| Formula | Symmetry | Method | Predicted band gap [eV] |
|---|---|---|---|
| NbTiAgO<sub>5</sub> | P2<sub>1</sub>/c | ML-G0W0 with spin-orbit coupling | 3.56 |
| GdZnGaIrO6 | R3 | ML-hybrid DFT (HSE06) | 1.27 |